These calculated values have been blurred a little, so none is exact.

With exchange and correlation described by approximate DFT-r2SCAN, the [0 0 1] migration barrier for interstitial P diffusion in rutile TiO$_{2}$ (No. 136, charge state +5) (remark: In r2SCAN a form with the displaced host atom further from the guest, or the host further rearranged, lies up to 0.5 eV below the lowest compact form) is 0.60 eV.
We consider a F–Ga defect pair (F$_{\mathrm{O}}$–Ga$_{\mathrm{Sn}}$) in tetragonal SnO, for which the approximate DFT-HSE06 pair binding energy (positive if bound) for neutral defects is about 0.5 eV.
Approximate PBE0 predicts the pair binding energy (positive if bound) for (F$_{\mathrm{O}}$–Mg$_{\mathrm{Al}}$)$^{-2}$ formed from F$_{\mathrm{O}}^{-1}$ + Mg$_{\mathrm{Al}}^{-1}$ for a F–Mg defect pair (F$_{\mathrm{O}}$–Mg$_{\mathrm{Al}}$) in sapphire (Al$_{2}$O$_{3}$) to be 0.1 eV.
Property: metastable double donor level (+2/+1) below E$_{c}$; system: a C-for-O substitution (C$_{\mathrm{O}}$) in HfZrO$_{4}$ (No. 7, compositionally ordered alloy); approximate DFT-HSE06 value: 2.52 eV.
Checked the approximate DFT-r2SCAN change in band lineup (Al$_{0.25}$Ga$_{0.75}$N minus GaN) for Mn replacing Al or Ga at the interface of Al$_{0.25}$Ga$_{0.75}$N grown on GaN(0001) (2.85 x 10^14 cm^-2) and got about 0.10 eV.
The approximate DFT-r2SCAN prediction for the impurity energy difference (In$_{0.5}$Ga$_{0.5}$P bulk minus GaAs bulk) of Mg replacing Ga or In at the interface of In$_{0.5}$Ga$_{0.5}$P grown on GaAs(001) (1.56 x 10^14 cm^-2) is about -0.06 eV.
Question: For vacancy-mediated Ga diffusion on the W sublattice in bcc W (No. 229), what is the monovacancy formation energy in approximate DFT-r2SCAN? Answer: 3.97 eV.
Property: metastable donor level (+1/0) below E$_{c}$; system: a P–vacancy defect pair (P$_{\mathrm{Te}}$–Vac$_{\mathrm{Cd}}$) in zinc blende CdTe (remark: the host may rearrange around P_Te–v_Cd(+1); the host may rearrange around P_Te–v_Cd(0); P_Te–v_Cd can rearrange into a lower defect); approximate DFT-HSE06 value: about 0.72 eV.
For the highest transition state energy for dopant hopping of N migration by the vacancy mechanism in Al2O3 (R-3c, corundum, on O's site, paired with a vacancy of O, charge -1) (remark: At the highest saddle the closed shell isn't the lowest electronic state), approximate DFT-r2SCAN yields 4.35 eV.
Density functional theory with approximate DFT-r2SCAN puts the minimum energy found with respect to the nearest pair for charge 0 and defect–defect distance 4.55 Å for F on O's site next to La on Zr's site in ZrSiO4 (I41/amd) at 0.30 eV.
The approximate HSE06 with spin–orbit coupling prediction for the electron barrier from Ge into GaP$_{0.625}$Sb$_{0.375}$ of the Ge–GaSb$_{0.375}$P$_{0.625}$ heterointerface, pseudomorphic on Ge(110) (remark: this method failed a lab check: barrier for electrons) is 0.31 eV.
At the approximate HSE06 with spin–orbit coupling level, the electron barrier from In$_{0.6875}$Al$_{0.3125}$As into GaSb for the Al$_{0.3125}$In$_{0.6875}$As–GaSb heterointerface, pseudomorphic on GaSb(001) is 0.6 eV.
What does approximate DFT-HSE06 give for the energy change on moving from the main interface site to an interstitial site in the interface of the Ge/Si(111) heterojunction with O incorporated interstitially at the interface (1.95 x 10^14 cm^-2)? about -0.07 eV.
For a PrMg(110) contact to GeSe(001) (remark: this method failed a lab check: a barrier's change between two metals on one substrate; 4f levels left out), the p-type Schottky barrier height expected from approximate r2SCAN+rVV10 with HSE06 band edges is about 0.79 eV.
Checked the approximate r2SCAN+rVV10 with HSE06 band edges electron barrier from ZrS$_{2}$ into MoS$_{2}$ for MoS2 on ZrS2 and got 0.71 eV.
Approximate DFT-r2SCAN upper bound for the barrier height of long-range 3-D migration for vacancy-mediated Ge diffusion on the Ti sublattice in rutile TiO$_{2}$ (No. 136, charge state -4): 2.03 eV.
In the case of a TiH$_{2}$(101) contact to HfO$_{2}$(001) (Pbca) (remark: this method failed a lab check: a barrier's change between two metals on one substrate), the n-type Schottky barrier height from approximate r2SCAN+rVV10 with HSE06 band edges is 1.1 eV.
